These calculated values have been blurred a little, so none is exact

formula	symmetry	system	method	remark	result
c-Si	-	Zn on Si's site next to interstitial Co	approximate HSE06	-	transition level above valence band (0/-1) 0.45 eV
monoclinic HfO2	-	1NN complex of an extra F atom between lattice sites with Ba substituting for Hf	approximate HSE06	Ba_Hf–F_i can rearrange into a lower defect; F_i can rearrange into a lower defect	fixed-charge binding energy (q = -3) 0.48 eV
monoclinic ZrO2	-	first-neighbour pair formed by a single Mg atom replacing Zr and a single Ti atom replacing Zr	approximate HSE06	-	transition level below conduction band (0/-2) 4.21 eV
C	Fd-3m	Mg on C's site next to a vacancy of C	approximate HSE06	-	fixed-charge binding energy for Mg_C(-1) + v_C(0) → Mg_C–v_C(-1) 8.57 eV